At the ML-r2SCAN level, Eu3Nb5S10 (space group I4/mmm) shows a hydrostatic bulk modulus of 76 GPa.